Machine-learning estimates, not calculations

With ML-estimated HSE06, we obtain for an Al–Sr defect pair (Al(Hf)–Sr(Hf)) in Hf1 O2 in Pca2₁ (remark: shallow levels aren't counted) an acceptor level (0/-) above E_v of 0.97 eV.